Neural-network predictions for materials that may not exist (not calculations).

We ran ML-DFT (r2SCAN) on a (011) slab of Dy₂FeB₆ (Pmma) and found that its Ead of N using r²SCAN is -1.7 eV.
When SrSc₈ (Fd3̄m) is calculated with ML-DFT (r2SCAN), the predicted electronic band gap is 0.0 eV.
We ran ML-DFT (r2SCAN) on a film of Ru₃V on HfO₂ (remark: a learned potential made the glass; this method failed a lab check) and found that its effective metal work function is 4.2 eV.
When Cs₈In₂O₇ (P2₁/c) is calculated with ML-DFT (r2SCAN), the ion-clamped dielectric constant (r²SCAN) is 3.4.